Machine-learning estimates, not calculations

At the estimated hybrid DFT (HSE06) level, Fe at an interstitial site adjacent to vanadium at an interstitial site in Si (elemental silicon) shows a binding energy (Feᵢ× + vanadiumᵢ• -> (Feᵢ–vanadiumᵢ)•, energy cost of separating the pair) of 0.66 eV.
At the surrogate hybrid DFT (HSE06) level, the (As_Si + Re_Ge) complex in zinc blende Si₀.₅Ge₀.₅ (ordered alloy) shows a binding energy (n-type limit, EF = Ec, energy cost of separating the pair) of 0.75 eV.
At the ML-predicted hybrid DFT (HSE06) level, the (S_O + Nᵢ) complex in α-quartz germanium oxide (#152) shows a binding energy (S_O× + Nᵢ× -> (S_O–Nᵢ)×, energy cost of separating the pair) of 0.85 eV.
According to estimated hybrid DFT (HSE06), La on Hf's site next to Zn on Hf's site in HfZrO4 (Pc) (an ordered alloy) has a binding energy (La_Hf× + Zn_Hf• -> (La_Hf–Zn_Hf)•, energy cost of separating the pair) of 1.12 eV.
At the surrogate hybrid DFT (HSE06) level, the (N_O + Y_Ga) complex in monoclinic InGaZnO₄ (indium gallium zinc oxide) (#10) (ordered alloy) shows a binding energy (N_O′ + Y_Ga× -> (N_O–Y_Ga)′, energy cost of separating the pair) of -0.2 eV.
According to ML-predicted hybrid DFT (HSE06), the (Ge_Ga + La_Ga) complex in CuAu-I ordered In₀.₅Ga₀.₅As (ordered alloy) has a binding energy (Ge_Ga• + La_Ga× -> (Ge_Ga–La_Ga)•, energy cost of separating the pair) of 0.05 eV.
At the estimated hybrid DFT (HSE06) level, the (In_Hf + Nb_Hf) complex in m-hafnium dioxide shows a binding energy (In_Hf′ + Nb_Hf′ -> (In_Hf–Nb_Hf)′′, energy cost of separating the pair) of -0.16 eV.
At the ML-predicted hybrid DFT (HSE06) level, the (Cd_Ti + Ni_Sr) complex in antiferrodistortive strontium titanium oxide shows a binding energy (neutral defects, energy cost of separating the pair) of 0.41 eV.
At the surrogate hybrid DFT (HSE06) level, the (Ti_Si + Beᵢ) complex in β-trisilicon tetranitride shows a binding energy (Ti_Si′′ + Beᵢ× -> (Ti_Si–Beᵢ)′′, energy cost of separating the pair) of 1.11 eV.
According to ML-estimated hybrid DFT (HSE06), the (Ge_Si + Kᵢ) complex in 4H-carborundum has a binding energy (Ge_Si× + Kᵢ• -> (Ge_Si–Kᵢ)•, energy cost of separating the pair) of 0.07 eV.
According to ML-hybrid DFT (HSE06), the (Si_Cu + Si_Cu) complex in cuprite dicopper oxide has a binding energy (Si_Cu• + Si_Cu• -> (Si_Cu–Si_Cu)••, energy cost of separating the pair) of -0.37 eV.
According to estimated hybrid DFT (HSE06), the (Mg_Ga + Mg_Ga) complex in GaAs (gallium monoarsenide) has a binding energy (Mg_Ga′ + Mg_Ga′ -> (Mg_Ga–Mg_Ga)′′, energy cost of separating the pair) of -0.32 eV.